A fitted model's guesses for possibly hypothetical materials (not calculations)

| Compound | Symmetry | Theory | Reflectance (650 nm) [%] |
|---|---|---|---|
| AgZn6In | Pmm2 | ML-r2SCAN | 79.3 |
| Sr2MgRh4Sb3 | P-4m2 | ML-r2SCAN | 52.9 |
| Ca2PdRu3 | P63/mmc | ML-r2SCAN | 64.3 |
| Sr2In4Mo3 | Fmmm | ML-r2SCAN | 56.5 |
| ZrNb5In2 | Pbca | ML-r2SCAN+rVV10 | 57.9 |
| Y2IrZr | Fm-3m | ML-r2SCAN | 51.6 |
| TiVMo2 | Pmma | ML-r2SCAN | 60.8 |
| Rh2NiIrN | P4/mmm | ML-r2SCAN | 71.0 |